ML-HSE06 gives NaYBe2(BO3)2F (space group Cc) an electronic permittivity of 2.8. ML-r²SCAN+rVV10 with HSE06 band edges predicts that In(101) on La2O3(0001) (A-type sesquioxide structure) has an electron barrier of 1.9 eV. ML-r2SCAN gives Mg5PaN5 (space group C2/m) an energy of formation of -1.1 eV per atom. ML-PBEsol gives the RbTlAs2P2Pt10(110) surface (space group P-43m) a work function of 4.1 eV. ML-r²SCAN with HSE06 band edges gives an iron-on-cesium antisite defect (Fe_{Cs}) in Cs7Fe4S8 (space group Cc) (in the growth limit that most favours this defect) (remark: further charges may be stable) a formation energy with Fermi level in mid gap of 2.0 eV. ML-r²SCAN+rVV10 predicts that AcLaAlC3N7 (space group Pmn21) has a hole mass of 1.7 m_e. ML-PBEsol predicts that the Mn2FeZn(110) surface (space group Fm-3m) has a surface energy of 2.4 J/m². ML-r²SCAN+U and HSE06 predicts that LuFe2O4 (space group Pm) has a static permittivity of 25. ML-r²SCAN+rVV10 with HSE06 band edges gives Pm-3m SrMnO3(110) on Pnma SnS(100) a valence offset (film less substrate) of -1.6 eV. ML-r2SCAN gives Hf2In (space group C2/c) a resistivity at 300 K of 54 μΩ cm. ML-r2SCAN predicts that amorphous Si53La34Co13 oxide (remark: a learned potential made the glass) has a static dielectric constant of 12. ML-r2SCAN gives Rh5Pt2In (space group Amm2) a predicted band gap of 0.0 eV. ML-HSE06 predicts that KSm3F10 (space group Fm-3m) (remark: 4f levels left out) has a predicted band gap of 9.1 eV. ML-PBEsol+SOC gives PtGa2 (space group Fm-3m) a resistivity at 300 K of 12 μΩ cm. ML-r2SCAN gives Zr3FeSb3 (space group C2/m) a plasma frequency of 1.7 eV. ML-r2SCAN predicts that Hf5Mn4Al (space group P4/mmm) has a predicted band gap of 0.0 eV. an ML model of a dielectric-dependent hybrid+SOC predicts that the NaSbO3/PbGe0.75Zr0.25O3 heterojunction grown on LaAl0.75Sc0.25O3(001) (remark: this method failed a lab check) has a hole barrier from the first layer into the second of -1.7 eV. ML-r2SCAN gives RbCdBr3 (space group Pbam) an electronic permittivity by r2SCAN of 3.4. ML-r²SCAN+rVV10 with HSE06 band edges predicts that the ZrC (100)/single-layer ZrNCl junction (remark: this method failed a lab check) has an electron barrier of 0.1 eV. ML-r2SCAN predicts that a-Ge63Se27Te10 (remark: a learned potential made the glass) has a static dielectric constant of 24. ML-r2SCAN gives the a-SiO2/a-HfO2 heterostructure with a ternary oxide interlayer of 75 cation% La and 25 cation% Ti (remark: a learned potential made the glass; this method failed a lab check; the HfO2 is largely crystalline) a threshold shift of -0.50 V. ML-HSE06 gives the (100) surface of ZnSiN2 (space group P21/c) (from the bulk band edges) an ionization potential of 6.1 eV. ML-HSE06 gives the CaSrZn2O2S2(11-20) surface (space group P3m1) (from the bulk band edges) an ionization potential of 5.5 eV. ML-r2SCAN predicts that LiReO4 (space group C2/m) has a bulk modulus of 31 GPa. ML-r2SCAN predicts that the K3Zr2F14(100) surface (space group C2/m) has an ionization potential of 8.3 eV. ML-r²SCAN with HSE06 band edges predicts that TaNi2 on an AlGaAs2 (110) substrate (remark: this method failed a lab check) has an electron barrier of 0.8 eV. an ML model of a dielectric-dependent hybrid+SOC gives the Ba0.5Pb0.5Ti0.5Ge0.5O3/BaTiO3 heterojunction grown on Ba0.5Sr0.5TiO3(001) (remark: this method failed a lab check) an electron barrier from the first layer into the second of -0.9 eV. ML-HSE06 predicts that Na15Pr6Y3In2Fe4O30 (space group C2/c) (remark: 4f levels left out) has a predicted band gap of 3.8 eV. ML-r²SCAN with hybrid band edges gives amorphous Zr0.8Ta0.2O2.1/single-layer WSe2 (remark: a learned potential made the glass; this method failed a lab check) an electron barrier of 0.9 eV. ML-r²SCAN+rVV10 with HSE06 band edges gives a bcc Nb (110) contact to cubic K2SnCl6 (100) (remark: this method failed a lab check) an electron barrier of 0.4 eV. ML-r2SCAN gives Hf8Ti25Si15 (space group I422) a shear modulus of 91 GPa. ML-r²SCAN+rVV10 gives amorphous Sr35N51H14 at 2.489 g/cm³ (remark: a learned potential made the glass) a Young's modulus of 77 GPa.